# Estimates from a network trained on simulations for possibly hypothetical materials

Formula	Theory	Interface energy [J/m²]
yttrium monosulfide contact to gallium arsenide (110)	ML-r2SCAN meta-GGA	0.31
Cd on AlGaSb2(001)	ML-r2SCAN meta-GGA	0.44
RhGa on InAlP2(110)	ML-r2SCAN meta-GGA	0.81
ScSb on GaN(0001)	ML-r2SCAN meta-GGA	0.15